Task: estimate the ML model of a dielectric-dependent hybrid + SOC result for the β-Al₀.₂₅In₀.₅Ga₁.₂₅O₃/β-Al₁.₂₅In₀.₅Ga₀.₂₅O₃ interface on a (2̄01) β-Ga₂O₃ substrate (remark: this method failed a lab check).
Answer: barrier height for electrons going from β-Al₀.₂₅In₀.₅Ga₁.₂₅O₃ to β-Al₁.₂₅In₀.₅Ga₀.₂₅O₃ 0.67 eV

Q: What does an ML model of a dielectric-dependent hybrid + SOC give for the BiGaO₃/KₓNa₁₋ₓNbO₃ (x = 0.5) interface on a (001) CaZrO₃ substrate (remark: this method failed a lab check)?
A: The barrier height for electrons going from BiGaO₃ to K₀.₅Na₀.₅NbO₃ is -0.76 eV.

Task: estimate the ML model of a dielectric-dependent hybrid + SOC result for the SrGeO₃/Ba₀.₅Sr₀.₅Hf₀.₂₅Ti₀.₇₅O₃ interface on a (001) Ca₀.₅Ba₀.₅Sn₀.₅Ti₀.₅O₃ substrate (remark: this method failed a lab check).
Answer: barrier height for electrons going from SrGeO₃ to Ba₀.₅Sr₀.₅Hf₀.₂₅Ti₀.₇₅O₃ 1.24 eV

Task: estimate the ML model of a dielectric-dependent hybrid + SOC result for the β-(AlₓGa₁₋ₓ)₂O₃ (x = 0.75)/β-(InₓGa₁₋ₓ)₂O₃ (x = 0.125) interface on a (2̄01) β-Al₁.₅Ga₀.₅O₃ substrate (remark: this method failed a lab check).
Answer: barrier height for electrons going from β-Al₁.₅Ga₀.₅O₃ to β-In₀.₂₅Ga₁.₇₅O₃ -1.47 eV

Q: What does an ML model of a dielectric-dependent hybrid + SOC give for the β-AlGaO₃/β-AlInₓGa₁₋ₓO₃ (x = 0.5) interface on a (001) β-Al₀.₂₅Ga₁.₇₅O₃ substrate (remark: this method failed a lab check)?
A: The barrier height for electrons going from β-AlGaO₃ to β-AlIn₀.₅Ga₀.₅O₃ is -0.81 eV.

Task: estimate the ML model of a dielectric-dependent hybrid + SOC result for the SrSnₓTi₁₋ₓO₃ (x = 0.25)/LaScO₃ interface on a (001) BaZr₀.₇₅Ti₀.₂₅O₃ substrate (remark: this method failed a lab check).
Answer: barrier height for electrons going from SrSn₀.₂₅Ti₀.₇₅O₃ to LaScO₃ 2.40 eV

Task: estimate the ML model of a dielectric-dependent hybrid + SOC result for the β-(AlₓGa₁₋ₓ)₂O₃ (x = 0.75)/β-AlInₓGa₁₋ₓO₃ (x = 0.5) interface on a (2̄01) β-Al₁.₂₅Ga₀.₇₅O₃ substrate (remark: this method failed a lab check).
Answer: barrier height for electrons going from β-Al₁.₅Ga₀.₅O₃ to β-AlIn₀.₅Ga₀.₅O₃ -1.16 eV

Q: What does an ML model of a dielectric-dependent hybrid + SOC give for the β-Al₁.₅In₀.₂₅Ga₀.₂₅O₃/β-Al₁.₂₅In₀.₂₅Ga₀.₅O₃ interface on a (010) β-Al₀.₅Ga₁.₅O₃ substrate (remark: this method failed a lab check)?
A: The barrier height for electrons going from β-Al₁.₅In₀.₂₅Ga₀.₂₅O₃ to β-Al₁.₂₅In₀.₂₅Ga₀.₅O₃ is -0.24 eV.